Estimates, from a fitted model

For each compound: ML-estimated highest phonon frequency ω_max [cm⁻¹]; ML-estimated melting point [K]; ML-estimated polycrystalline Young's modulus [gigapascals]; ML-estimated mean atomic volume [Å³ per atom]
Mg₂Na₄O₅Rb₂ [P4₂/mnm, tetragonal]: 571, 1221, 63, 15.7
Au₂PbI₁₂: 183, 477, 15.5, 41
CsNLi₂ [P4/nmm, tetragonal]: 647, 792, 27.4, 21
Mn₀.₂₈Hf₁.₇₂O₃: 705, 2341, 229, 12.2
Co2H2SO6: 2509, 981, 86, 10.2
SrTe₃O₇ [P2₁/c, monoclinic]: 764, 1061, 57, 16.2
AgC₂NaO₂: 1726, 795, 37.6, 13.9
MnH₄C₆I₂N₂: 3271, 698, 18.6, 16.8
H₄PBrO₄: 3374, 471, 28.2, 12.1
Ca₀.₃Eu₀.₇B₆ [Pm3̄m, cubic]: 1278, 2512, 243, 10.3
K₂.₆₇Ag₀.₃₃NaCr₂O₈: 943, 934, 37.4, 16.1
ZrSe₄Sn: 263, 1184, 47.8, 26
FeCeC₂ [P4₂/mmc, tetragonal]: 958, 1859, 190, 13.1
Eu₂SiB₂O₈: 1167, 1691, 214, 10.5
AgCO: 1849, 849, 45.6, 13.6
Na₀.₉₇K₀.₀₃CdCO₃F [P6̄m2, hexagonal]: 1513, 1167, 62, 12.8
AgY₄P: 249, 1483, 81, 26
Ca3CoN3: 836, 1548, 111, 16.2
Cd4Cl6O: 451, 863, 33.5, 23
Eu₂Ir₀.₆Nb₁.₄O₇ [Fd3̄m, cubic]: 788, 1920, 183, 12.7
LuCl₂: 289, 1057, 39.1, 25
RhCs₂Si₂: 603, 1032, 30.8, 32
Sb₂Pd₃S₈: 421, 871, 35.7, 22
SmSbO₄: 749, 2006, 170, 13.2